Machine-learned estimates follow: all values approximate what the named method would give, and none is a calculation or measurement. Some random noise has been added.

Applied to the centre in polar orthorhombic HfO2 resulting from the capture of the W interstitial by a vacancy on the O sublattice, ML-predicted HSE06 gives the pairing energy (isolated neutral defects minus neutral pair, positive if bound) as about 1.8 eV.
The ML-predicted HSE06 functional places the binding energy for substitutional Si on the Te site directly beside substitutional Fe on the Cd site in zinc-blende CdTe (remark: all defects neutral) at 1.8 eV.
With ML-predicted HSE06, the neutral-state binding energy for the nearest-neighbour configuration of interstitial Nb and the Mo_i defect in bulk 2H-WS2 is 1.1 eV.
Property: pair binding strength (energy by which the neutral pair lies below its separate neutral constituents); system: As substituting for Se in the first coordination shell of a single Cl atom replacing Se in monolayer WSe2; ML-predicted HSE06 value: about 1.9 eV.
For the nearest-neighbour pair of C occupying one O site and C substituting for O in Al2O3 (R-3c), the ML-predicted HSE06 defect binding energy (pair and separate parts all uncharged, positive means bound) is 2.50 eV.
In this work, the binding energy (separated minus paired, all defects neutral) for the first-neighbour pair formed by one Ti atom in an interstitial position and one La atom in place of a host Si atom in SiC (F-43m) at the ML-predicted HSE06 level is 2.4 eV.
Our ML-predicted HSE06 estimate of the pairwise binding energy for a vacancy left by a missing Zn atom directly beside Ni substituting for Zn in ZnTe (remark: all defects neutral) is 1.8 eV.
With ML-predicted HSE06, the neutral binding energy (referenced to the two isolated neutral defects, positive if pairing is favoured) for an extra C atom between lattice sites directly beside an extra S atom between lattice sites in BN (P63/mmc) is 3.4 eV.
Modelling interstitial N and P on the O sublattice side by side in fluorite CeO2 (remark: all defects neutral) with ML-predicted HSE06, one finds that the pairwise binding energy is about 3.0 eV.
ML-predicted HSE06 pairing energy (isolated neutral defects minus neutral pair, positive if bound) for La on the B sublattice in the first coordination shell of a single Cu interstitial in bulk hexagonal BN: about 2.2 eV.
The ML-predicted HSE06 functional places the association energy (energy released on pairing, with all species neutral) for a single Si vacancy directly beside a single Li atom replacing N in orthorhombic Si2N2O at about 6.4 eV.
The value we adopt for the ML-predicted HSE06 defect-pair binding energy (all species neutral, positive for attraction) of the Mg-on-W substitution and Zr substituting for W in adjacent positions in the bulk 2H-WSe2 lattice is 1.0 eV.
